Formula & Symmetry & Method & Absorption of a small sphere in water (400 to 700 nm) [μm²/μm³] \\
\hline
Pt$_{3}$NiCu$_{4}$Al$_{8}$ & Pmm2 & ML-r²SCAN & 15.3 \\
Pd3Pt2Zn2 & C2/m & ML-r²SCAN & 17.2 \\
CoPt2Ga3 & P4/mmm & ML-r²SCAN & 18.6 \\
LaAlSi2 & Cmcm & ML-r²SCAN & 13.4 \\